Estimated by a model fitted to DFT

crystal, symmetry, case, functional, remark, result
GaN, P63mc, "S migration by the interstitial mechanism, wurtzite, charge -2", surrogate HSE06, -, migration barrier 1.29 eV
wurtzite AlN, P63mc, Ag_Al-Sn_Al pair, ML-estimated HSE06, -, binding energy (Fermi level at the conduction band's bottom) -0.49 eV
monoclinic ZrO2, -, C substituting for O as a nearest neighbour of an extra O atom between lattice sites, ML-predicted HSE06, -, binding energy (positive if they attract) (C_O(0) + O_i(-2) → C_O–O_i(-2)) 1.39 eV
α-Al2O3, R-3c, complex of Si on the Al site and Sn at an Al site, ML-HSE06, -, charge-neutral pair binding energy 2.65 eV
bixbyite Sc2O3, -, single As atom replacing Sc in the first coordination shell of an extra H atom between lattice sites, estimated HSE06, shallow levels aren't counted, position of the +1/-1 level above the VBM 3.63 eV
zinc-blende ZnS, -, substitutional Hf on the Zn sublattice diffusing with a Zn vacancy in the 0 charge state, surrogate HSE06, -, kinetic barrier to long-range diffusion 1.62 eV
monoclinic HfO2, -, Zr_Hf-Mn_i pair, surrogate HSE06, -, binding energy at E_F = the host's own trapped hole's level -0.5 eV
SiC, F-43m, "Mo substituting Si and migrating via a Si vacancy carrying total charge +1, 3C", ML-r2SCAN, -, migration barrier 5.58 eV
sinoite (Si2N2O), -, La on Si's site next to interstitial O, estimated HSE06, shallow levels aren't counted, energy of the 0/-1 transition above the valence band top 1.89 eV
germanium, -, Sn on Ge's site next to Te on Ge's site, surrogate HSE06, -, binding energy when E_F lies at the conduction band's bottom 0.06 eV
ZrN, -, "substitutional Cr on the N sublattice diffusing with a N vacancy, rock-salt", ML-r2SCAN, -, rate-limiting migration barrier 3.69 eV
h-BN, P63/mmc, boron at a nitrogen site next to a potassium interstitial, surrogate HSE06, shallow levels aren't counted, ε(+1/0) referenced to the valence band edge 2.09 eV
"crystalline InGaZnO4, with Ga and Zn ordered in rows", -, Ti at a Zn site next to Y substituting for Zn, ML-HSE06, -, pair binding energy for a Fermi level at the valence band's top -0.47 eV
anatase TiO2, -, As_O-F_i complex, surrogate HSE06, -, binding energy evaluated at the host's own trapped hole's level 0.29 eV
wurtzite ZnO, P63mc, Al at a site normally held by Zn as a nearest neighbour of Zn at an interstitial site, ML-estimated HSE06, -, binding energy (positive if they attract) (between neutral defects) -0.68 eV
zinc-blende GaAs, -, one Y atom in place of a host Ga atom in the first coordination shell of the Y_Ga substitutional defect, ML-HSE06, -, binding energy (Fermi level at mid-gap) -0.1 eV
YF3, -, "Be interstitial [+2], orthorhombic", ML-HSE06, -, kinetic barrier to long-range diffusion 0.81 eV
HfZrO4, Pc, "Re_Zr-Si_Hf pair, an ordered alloy", ML-HSE06, -, binding energy when E_F lies at the host's own trapped hole's level 0.14 eV
bixbyite In2O3, Ia-3, vacancy of In next to interstitial Cu, ML-predicted HSE06, shallow levels aren't counted, energy of the +2/+1 transition above the valence band top 0.96 eV
Si, -, "Ba_Si bound to a nearest-neighbour Si vacancy [-2], diamond-cubic", ML-estimated r2SCAN, -, kinetic barrier to long-range diffusion 2.55 eV
rutile GeO2, P42/mnm, Sc-on-Ge substitution immediately neighbouring the Cu interstitial, ML-HSE06, -, stabilization energy of the pair in Sc_Ge(-1) + Cu_i(+1) → Sc_Ge–Cu_i(0) 0.78 eV
ZrSiO4, I41/amd, Cd at a Si site paired with Y in place of one Si atom, surrogate HSE06, -, complex binding energy with E_F at mid-gap -0.57 eV
CuAu-I ordered InGaAs2, P-4m2, "Mg substituting for Ga immediately neighbouring the W_In substitutional defect, an ordered alloy", ML-HSE06, shallow levels aren't counted, position of the +1/0 level above the VBM 0.47 eV
Cu2O, Pn-3m, nearest-neighbor pair of Mn in place of one Cu atom and Cl in place of one O atom, surrogate HSE06, shallow levels aren't counted, +2/+1 thermodynamic level (from VBM) 0.21 eV